Surrogate-model predictions

Calculations on a film of hexagonal Re(10-10) on cubic CoSi(110) with ML-estimated r2SCAN+rVV10 yield a work of separation of 4.2 J/m^2.
With ML-estimated r2SCAN+rVV10, we obtain for Fm-3m Cu(111) on R-3m Bi(01-15) a work of separation of 1.5 J/m^2.
With ML-estimated r2SCAN+rVV10, we obtain for a film of MAX-phase Zr2InN(0001) on orthorhombic FeAl6(111) a work of separation of 3.6 J/m^2.
With ML-estimated r2SCAN+rVV10, we obtain for a film of cubic KBr(100) on tetragonal BaTiO3(100) a work of separation of 0.4 J/m^2.
With ML-estimated r2SCAN+rVV10, we obtain for a film of tetragonal TiAlN2(001) [rock salt (100)] on hexagonal perovskite Ba5Nb4O15(0001) (remark: this method failed a lab check: work of separation) a work of separation of 1.1 J/m^2.
Calculations on a film of cubic YB12(111) on B2 ThTe(111) with ML-estimated r2SCAN+rVV10 yield a work of separation of 4 J/m^2.
With ML-estimated r2SCAN+rVV10, we obtain for a film of orthorhombic Nb5B6(010) on cubic CoSi2(111) a work of separation of 4.4 J/m^2.
Calculations on a film of trigonal IrGe4(0001) on cubic PtSn2(111) with ML-estimated r2SCAN+rVV10 yield a work of separation of 1.6 J/m^2.
With ML-estimated r2SCAN+rVV10, we obtain for Co(0001) on LaGaO3(120) (orthorhombic perovskite structure) (remark: this method failed a lab check: a work of adhesion's change between two substrates) a work of separation of 1.4 J/m^2.
With ML-estimated r2SCAN+rVV10, we obtain for a film of tetragonal Hf2Si(101) on orthorhombic FeAl6(100) a work of separation of 3.3 J/m^2.
Calculations on a film of body-centered cubic Ta(100) on W5Si3-type V5Si3(100) with ML-estimated r2SCAN+rVV10 yield a work of separation of 5.7 J/m^2.
With ML-estimated r2SCAN+rVV10, we obtain for a film of cubic TaN(100) on tetragonal Y2Ge2O7(001) (remark: this method failed a lab check: work of separation) a work of separation of 1.5 J/m^2.